Estimates, from a fitted model

# ML-estimated total thermal conductivity [W/(m K)]; ML-estimated mean atomic volume [Å³]
Ag3Bi6AsSe12 = 0.43 26.2
MgSnTe6As6 = 0.64 27.9
ZnSiSb2 = 13 27.0
Li0.87Ag0.13InSe2 = 2.2 25.1
InAs0.06Sb0.94 = 7.2 33.8
Tm0.04Gd1.96Hf2O7 = 1.7 13.35
LiNbTe0.75S2.25 = 1.3 21.0
GdRbAs2 = 1.5 30.5